Surrogate-model predictions

When a complex of an Au atom occupying a C site and Cl substituting for C in 4H-SiC [P63mc] is calculated with ML-estimated HSE06 (remark: shallow levels aren't counted), the ε(+3/+2) − E_V is 0.37 eV.

We ran surrogate HSE06 on a complex of Fe on the Hf sublattice and a single Y atom replacing Hf at nearest-neighbour separation in polar orthorhombic HfO2 (remark: shallow levels aren't counted) and found that its thermodynamic charge transition level (-2/-3) from the valence band is 3.59 eV.

When the V_O-Na_i complex in α-Al2O3 is calculated with surrogate HSE06 (remark: shallow levels aren't counted), the 0/-1 thermodynamic level (from VBM) is 7.34 eV.

When substitutional carbon on the nitrogen sublattice next to a N_i interstitial in wurtzite GaN is calculated with surrogate HSE06, the stabilization energy of the pair in C_N(+1) + N_i(+2) → C_N–N_i(+3) is 3.26 eV.

We ran ML-predicted HSE06 on a defect pair of interstitial vanadium and interstitial potassium in alpha-quartz SiO2 and found that its E_bind (isolated defects minus complex) for K_{i}[+1] + vanadium_{i}[+1] -> (K_{i}–vanadium_{i})[+2] is -0.81 eV.